Machine-learning estimates, not calculations

I4/mmm Ca4Sb2O(001) on P4/nmm BaHI(001) / surrogate r²SCAN+rVV10 / work of separation 0.44 J m-2